{"compound": "Cl6FeZr", "space_group": "No. 15", "system": "(110) face", "method": "ML-r2SCAN+rVV10", "ionization potential [eV]": 6.0}